ML-HSE06 + spin-orbit coupling gives the junction between InAs and Al0.0625Ga0.9375As0.3125Sb0.6875 on AlAs0.1875Sb0.8125(001) (remark: this method failed a lab check) an electron barrier from the first layer into the second of 0.62 eV.